| Formula | Symmetry | Theory | Predicted energy gap [eV] |
|---|---|---|---|
| Bi$_{2}$ZnRb$_{4}$ | #166 | ML-HSE06 | 0.91 |
| Mn$_{4}$BiCsTe$_{3}$ | #38 | ML-HSE06 | 1.65 |